compound	method	ideal work of separation (unrelaxed) [J/m^2]
monolayer InSe on TaC(100)	ML-r2SCAN+rVV10	0.57
monolayer TiS3/IrO2 (110)	ML-r2SCAN+rVV10	1.40
monolayer ZrSe2/TiC (100)	ML-r2SCAN+rVV10	0.54
monolayer α-In2Se3 (octahedral In down)/Pb (110)	ML-r2SCAN+rVV10	0.55
monolayer antimonene/Ru (10-10)	ML-r2SCAN+rVV10	3.65
monolayer PbI2/Rh (110)	ML-r2SCAN+rVV10	1.74
monolayer WSe2/TiN (110)	ML-r2SCAN+rVV10	1.03
monolayer BiOBr/TaN (110)	ML-r2SCAN+rVV10	1.57
monolayer GaSe/CoSi2 (111)	ML-r2SCAN+rVV10	0.32
monolayer GaS/Zn (10-10)	ML-r2SCAN+rVV10	0.31
monolayer α-In2Se3 (tetrahedral In down)/Ni (111)	ML-r2SCAN+rVV10	1.28
monolayer GeSe/AuIn2 (111)	ML-r2SCAN+rVV10	0.65
monolayer PtTe2/In (101)	ML-r2SCAN+rVV10	0.57
monolayer SnSe/Hf (0001)	ML-r2SCAN+rVV10	4.06
monolayer α-In2Se3 (octahedral In down)/Re (0001)	ML-r2SCAN+rVV10	2.92
monolayer MoSi2N4/Pb (110)	ML-r2SCAN+rVV10	0.29
monolayer PdSe2/Td-WTe2	ML-r2SCAN+rVV10	0.28
monolayer SnS2/Al (100)	ML-r2SCAN+rVV10	7.55
monolayer PdS2/NiSi2 (111)	ML-r2SCAN+rVV10	1.06
monolayer arsenene/Sn (100)	ML-r2SCAN+rVV10	0.40
monolayer SnSe2 on HfTe2	ML-r2SCAN+rVV10	0.22
monolayer GeS/Cd (10-10)	ML-r2SCAN+rVV10	0.50
monolayer Bi2Se3/TiC (100)	ML-r2SCAN+rVV10	0.43
monolayer BiOCl/Pd (110)	ML-r2SCAN+rVV10	0.83